Estimates for ideal, clean interfaces

- Ba2ZrO4 (001) grown on Ba4Sb2O (001): ML-r2SCAN+rVV10 separation work 0.6 J/m2
- NiB (110) grown on Hf5Te4 (110): ML-r2SCAN+rVV10 separation work 2.1 J/m2
- P4/mbm Hf3Si2(100) on P21/c TaON(100): ML-r2SCAN+rVV10 (remark: this method failed a lab check: work of separation) separation work 2.6 J/m2
- K3Sb (10-10) grown on Cs2GeF6 (111): ML-r2SCAN+rVV10 separation work 0.3 J/m2